# Values estimated by a neural network for possibly hypothetical materials

| compound | space group | case | functional | remark | result |
|---|---|---|---|---|---|
| Sr2BaTe3 | P-3m1 | - | ML-r2SCAN+rVV10 | - | highest longitudinal-optic mode frequency at the Brillouin zone centre 162 cm⁻¹ |
| Na2Dy2Ba3O5Te2 | Cmcm | - | ML-r2SCAN+rVV10 | 4f moments left out | magnetic moment per atom 0.000 μ_B/atom |
| Co2VAsO8 | P4/mmm | for T = 300 K | ML-r2SCAN+U | - | frequency below which phonons contribute 90% of κ_L 251 cm⁻¹ |
| HgBeTe2 | P42/m | - | ML-r2SCAN+rVV10 | - | m_e* along c 0.45 m_0 |